compound & symmetry & system & method & remark & result \\
\hline
Sc₃TlCs₂F₁₂ & No. 166 & missing cesium atom, in the growth that favours it most & ML-r2SCAN with HSE06 band edges & further charges may be stable & formation energy ΔEf with the Fermi level at the center of the bandgap -0.45 eV \\
Ga₃K₃As₄ & No. 52 & - & ML-DFT (r2SCAN) & - & isotope-pure κph at T = 300 K, averaged over directions (BTE, r2SCAN) 1.40 W/mK \\
Pt(001) on HfN(001) (rock salt structure) & - & - & ML-r2SCAN+rVV10 & this method failed a lab check & work of separation (WoS) 4.62 J m⁻² \\
VTaO₅ & No. 62 & (100) slab, from the bulk band edges & ML-hybrid DFT (HSE06) & - & ionisation energy 9.52 eV \\
a-Se-Ge-Sb (29 at.% Ge and 26 at.% Sb, balance Se) & - & - & ML-r2SCAN with HSE06's shift & a learned potential made the glass; this method failed a lab check & estimated Tauc gap energy ET 0.71 eV \\
TcAgKBr₆ & No. 15 & - & ML-r2SCAN+rVV10 & - & estimated bandgap energy 1.16 eV \\
BiSc₄S₂ & No. 63 & (131) slab & ML-DFT (r2SCAN) & - & surface energy σ 0.92 J m⁻² \\
Al₂Ni₃Fe & No. 164 & (0001) slab & ML-r2SCAN+rVV10 & - & work function Φ 4.41 eV \\
WO3 & P-1 & As on W's site, in the growth that favours it most & ML-r2SCAN with HSE06 band edges & further charges may be stable & formation energy ΔEf with the Fermi level at the center of the bandgap 1.77 eV \\
ML SnO/RuAl(110) & - & - & ML-r2SCAN+rVV10 & - & Wad (unrelaxed) 2.01 J m⁻² \\
crystalline NbZrC₂ in contact with HfO₂, with 7 interfacial O atoms per nm² & - & - & ML-DFT (r2SCAN) & a learned potential made the glass; this method failed a lab check & effective work function 3.81 eV \\
AlKCs₂F₆ & No. 225 & - & ML-DFT (r2SCAN) & - & estimated bandgap energy 7.71 eV \\
IrPtBa₂O₆ & No. 12 & - & ML-hybrid DFT (HSE06) & - & estimated bandgap energy 1.42 eV \\
Al0.8125Ga0.1875N/In0.1875Ga0.8125N on Al0.625Ga0.375N(0001) & - & - & ML-HSE06 with spin–orbit coupling & this method failed a lab check & barrier height for electrons going from Al₀.₈₁₂₅Ga₀.₁₈₇₅N to In₀.₁₈₇₅Ga₀.₈₁₂₅N -1.58 eV \\
SnCo₁₂O₂₀ & No. 197 & - & ML-DFT (r2SCAN) & - & valence-band hole effective mass 8.7 m_e \\
film of CaS(100) [Fm3̄m] on GeSe(100) [Pnma] & - & - & ML-r2SCAN+rVV10 with HSE06 band edges & - & barrier height for holes going from CaS to GeSe -1.05 eV \\
film of Ba₂SnO₄(001) [I4/mmm] on GeTe(112̄0) [R3m] & - & - & ML-r2SCAN+rVV10 with HSE06 band edges & - & barrier height for holes going from Ba₂SnO₄ to GeTe -2.32 eV \\
Li₃CScTiO₆ & No. 5 & neutral missing oxygen atom, O-rich & ML-r2SCAN+U & - & formation energy E_f 4.94 eV \\
RhRuCoTa & No. 216 & (100) slab & ML-DFT (r2SCAN) & - & surface energy σ 2.79 J m⁻² \\
PtCo₂Hf₂ & No. 127 & (201) slab & ML-DFT (r2SCAN) & - & surface energy σ 2.08 J m⁻² \\
Pnma PrScO3(100) on Pm-3m KZnF3(110) & - & - & ML-r2SCAN+rVV10 with HSE06 band edges & 4f levels left out & barrier height for holes going from PrScO₃ to KZnF₃ 1.64 eV \\
Ba & P63/mmc & dilute Si solute & ML-DFT (r2SCAN) & - & solution energy referenced to the solute's elemental chemical potential -0.30 eV \\
ZnCdMg₃₀S₃₂ & No. 123 & (001) slab & an ML model of the study of adsorption in HSE06+D4 (starting from r2SCAN's structures) & - & energy change on oxygen adsorption using the HSE06 hybrid functional with Grimme's D4 dispersion 1.89 eV \\
Hg₂AgLiBr₆ & No. 87 & - & ML-hybrid DFT (HSE06) & - & estimated bandgap energy 2.22 eV \\